Surrogate-model predictions

C2/m TiO(001) on I4/mmm MoSi2(110)
functional: ML-estimated r²SCAN+rVV10
work of separation: 2.62 J/m²